Values estimated by a neural network for materials that may not exist (not calculations).

ML-r2SCAN+rVV10 run on GeAsSe3 (#162), As–Se exchange defect, charge: 0 finished: energy to exchange two nearby atoms = 1.13 eV
ML-r2SCAN meta-GGA run on MgCaSi3O8 (#14), Ca–Mg exchange defect, charge: 0 finished: energy to exchange two nearby atoms = 1.48 eV
ML-r2SCAN+rVV10 run on Bi2Ni2Nb3O7F11 (#14), F–O exchange defect, charge: 0 finished: energy to exchange two nearby atoms = 0.57 eV
ML-r2SCAN+U run on triple perovskite barium nickel niobate, Nb–Ni exchange defect, charge: 0 finished: energy to exchange two nearby atoms = 1.32 eV
ML-r2SCAN meta-GGA run on Nd2BC (C2/m), C and Nd on each other's sites, charge: 0 finished: energy to exchange two nearby atoms = 7.32 eV
ML-r2SCAN meta-GGA run on SnHf3O8 (#15), O–Hf exchange defect, charge: 0 finished: energy to exchange two nearby atoms = 11.02 eV
ML-r2SCAN meta-GGA run on Pd2Zr (#139), Pd–Zr exchange defect, charge: 0 finished: energy to exchange two nearby atoms = 1.95 eV
ML-r2SCAN+U run on TiAs2O4 (Fd-3m), Ti and As on each other's sites, charge: 0 finished: energy to exchange two nearby atoms = 1.65 eV
ML-r2SCAN meta-GGA run on Pd3As2Si2 (Immm), As and Si on each other's sites, charge: 0 finished: energy to exchange two nearby atoms = 0.58 eV
ML-r2SCAN meta-GGA run on AgTiHf2C (#123), Hf–Ag exchange defect, charge: 0 finished: energy to exchange two nearby atoms = 2.68 eV
ML-r2SCAN meta-GGA run on Fe2MoP4 (#71), Fe–Mo exchange defect, charge: 0 finished: energy to exchange two nearby atoms = 1.76 eV
ML-r2SCAN meta-GGA run on Ca5Ag2 (C2/m), Ag and Ca on each other's sites, charge: 0 finished: energy to exchange two nearby atoms = 1.29 eV
ML-r2SCAN meta-GGA run on CdCu2Ge4Te7S12 (I-42m), Cd and Cu on each other's sites, charge: 0 finished: energy to exchange two nearby atoms = 0.29 eV
ML-r2SCAN meta-GGA run on Sr4YO10B3 (#8), Sr–Y exchange defect, charge: 0 finished: energy to exchange two nearby atoms = 0.89 eV
ML-r2SCAN meta-GGA run on Cr3ZnMn4Ti4 (#63), Ti–Cr exchange defect, charge: 0 finished: energy to exchange two nearby atoms = 0.01 eV
ML-r2SCAN meta-GGA run on SrAgPtGe2 (C2/m), Sr and Ag on each other's sites, charge: 0 finished: energy to exchange two nearby atoms = 2.00 eV
ML-r2SCAN meta-GGA run on NbZn35O36 (#8), Nb–Zn exchange defect, charge: 0 finished: energy to exchange two nearby atoms = 1.53 eV
ML-r2SCAN meta-GGA run on C26H36N2O4 (#2), O–C exchange defect, charge: 0 finished: energy to exchange two nearby atoms = 0.35 eV
ML-r2SCAN meta-GGA run on InNiPt2 (#63), In–Ni exchange defect, charge: 0 finished: energy to exchange two nearby atoms = 0.61 eV
ML-r2SCAN meta-GGA run on Mn3MoHf2 (#166), Hf–Mn exchange defect, charge: 0 finished: energy to exchange two nearby atoms = 1.49 eV
ML-r2SCAN+U run on Ni6V4Tm10O35 (#12), Ni–Tm exchange defect, charge: 0 finished: energy to exchange two nearby atoms = 2.07 eV
ML-r2SCAN+U run on OsY2O5 (#62), Os–Y exchange defect, charge: 0 finished: energy to exchange two nearby atoms = 3.50 eV
ML-r2SCAN meta-GGA run on MgMn (#51), Mg–Mn exchange defect, charge: 0 finished: energy to exchange two nearby atoms = 0.36 eV
ML-r2SCAN meta-GGA run on Ni2Mo(CN)8 (I4/mcm), Ni and Mo on each other's sites, charge: 0 finished: energy to exchange two nearby atoms = 3.24 eV
ML-r2SCAN meta-GGA run on Mo2Zr (#227), Mo–Zr exchange defect, charge: 0 finished: energy to exchange two nearby atoms = 2.10 eV
ML-r2SCAN meta-GGA run on SnTaZr (#139), Ta–Sn exchange defect, charge: 0 finished: energy to exchange two nearby atoms = 2.17 eV
ML-r2SCAN meta-GGA run on Nb2S (C2/m), Nb and S on each other's sites, charge: 0 finished: energy to exchange two nearby atoms = 3.51 eV
ML-r2SCAN meta-GGA run on Mn4Nb4Si7 (#139), Mn–Si exchange defect, charge: 0 finished: energy to exchange two nearby atoms = 1.68 eV
ML-r2SCAN+rVV10 run on Sb2Se3 (C2/m), Sb and Se on each other's sites, charge: 0 finished: energy to exchange two nearby atoms = 1.75 eV
ML-r2SCAN meta-GGA run on Fe9HfSbAs4 (#129), Hf–As exchange defect, charge: 0 finished: energy to exchange two nearby atoms = 1.80 eV
ML-r2SCAN meta-GGA run on Au2CuSc3 (#21), Cu–Au exchange defect, charge: 0 finished: energy to exchange two nearby atoms = -0.04 eV
ML-r2SCAN meta-GGA run on In10Ba7 (#166), In–Ba exchange defect, charge: 0 finished: energy to exchange two nearby atoms = 1.51 eV